A fitted model's guesses for possibly hypothetical materials.

Q: What does ML-r²SCAN+rVV10 give for Im-3m K(110) on Cmcm ZrSi2(021), fit 4?
A: The work function difference (K minus ZrSi2) is -2.45 eV.

Task: estimate the ML-r²SCAN+rVV10 result for I4/mmm MoSi2(101) on Pm-3m TmTl(110), fit 3.
Answer: work function difference (MoSi2 minus TmTl) 1.30 eV

Task: estimate the ML-r²SCAN+rVV10 result for I41/amd Sn(110) on R-3 Pd20Te7(01-12).
Answer: work function difference (Sn minus Pd20Te7) -0.21 eV

Task: estimate the ML-r²SCAN+rVV10 result for ZrW2(100) [Fd-3m] grown on Cu(111) [Fm-3m], fit 2.
Answer: work function difference (ZrW2 minus Cu) -0.84 eV

Task: estimate the ML-r²SCAN+rVV10 result for Sb(0001) [R-3m] grown on ScSi(010) [Cmcm], fit 3.
Answer: work function difference (Sb minus ScSi) 1.53 eV

Task: estimate the ML-r²SCAN+rVV10 result for Pm-3m ThTe(110) on Fm-3m Al(100).
Answer: work function difference (ThTe minus Al) -1.75 eV

Q: What does ML-r²SCAN+rVV10 give for NdSe(100) [Fm-3m] grown on NiMnSb(100) [F-43m]?
A: The work function difference (NdSe minus NiMnSb) is -1.42 eV.

Task: estimate the ML-r²SCAN+rVV10 result for YSi2(001) [I4_1/amd] grown on LaPd3(100) [Pm-3m].
Answer: work function difference (YSi2 minus LaPd3) -0.30 eV

Q: What does ML-r²SCAN+rVV10 give for TaB(010) [Cmcm] grown on ZrSi2(010) [Cmcm]?
A: The work function difference (TaB minus ZrSi2) is -0.88 eV.

Task: estimate the ML-r²SCAN+rVV10 result for Fm-3m ScSe(100) on Cmcm ZrGe2(010).
Answer: work function difference (ScSe minus ZrGe2) -1.30 eV

Q: What does ML-r²SCAN+rVV10 give for TiTe2(0001) [P-3m1] grown on Au(111) [Fm-3m]?
A: The work function difference (TiTe2 minus Au) is -0.23 eV.

Q: What does ML-r²SCAN+rVV10 give for RuB2(110) [Pmmn] grown on ZrRu(110) [Pm-3m]?
A: The work function difference (RuB2 minus ZrRu) is 1.09 eV.

Q: What does ML-r²SCAN+rVV10 give for CuAu3(100) [Pm-3m] grown on HfIr3(110) [Pm-3m]?
A: The work function difference (CuAu3 minus HfIr3) is 0.21 eV.

Q: What does ML-r²SCAN+rVV10 give for NdSb(100) [Fm-3m] grown on Ti3AlC2(0001) [P6_3/mmc]?
A: The work function difference (NdSb minus Ti3AlC2) is -0.81 eV.

Task: estimate the ML-r²SCAN+rVV10 result for I4/m Zr5Te4(100) on Pm-3m TaIr3(100).
Answer: work function difference (Zr5Te4 minus TaIr3) -1.46 eV

Task: estimate the ML-r²SCAN+rVV10 result for TiAl3(001) [I4/mmm] grown on Zr2Se(010) [Pnnm].
Answer: work function difference (TiAl3 minus Zr2Se) 0.63 eV

Q: What does ML-r²SCAN+rVV10 give for V(110) [Im-3m] grown on Ta2N(11-2-1) [P-31m]?
A: The work function difference (V minus Ta2N) is 0.73 eV.

Q: What does ML-r²SCAN+rVV10 give for Fm-3m Pt(110) on P63/mmc Hf3Al3C5(0001)?
A: The work function difference (Pt minus Hf3Al3C5) is 2.41 eV.

Task: estimate the ML-r²SCAN+rVV10 result for Li(110) [Im-3m] grown on ZrN(100) [Fm-3m].
Answer: work function difference (Li minus ZrN) 1.15 eV

Q: What does ML-r²SCAN+rVV10 give for NiAl(110) [Pm-3m] grown on Pd4S(110) [P-42_1c]?
A: The work function difference (NiAl minus Pd4S) is 0.11 eV.

Q: What does ML-r²SCAN+rVV10 give for CuAl2(211) [I4/mcm] grown on TaN(10-10) [P-6m2], fit 3?
A: The work function difference (CuAl2 minus TaN) is -1.06 eV.

Q: What does ML-r²SCAN+rVV10 give for Nb2Se3(10-1) [P2_1/m] grown on PdTe(10-10) [P6_3/mmc]?
A: The work function difference (Nb2Se3 minus PdTe) is -0.14 eV.

Task: estimate the ML-r²SCAN+rVV10 result for CuS(0001) [P6_3/mmc] grown on NbP(103) [I4_1md], fit 2.
Answer: work function difference (CuS minus NbP) -1.26 eV

Task: estimate the ML-r²SCAN+rVV10 result for Fd-3m YIr2(100) on Cmcm Fe3Al2Si4(010).
Answer: work function difference (YIr2 minus Fe3Al2Si4) 0.08 eV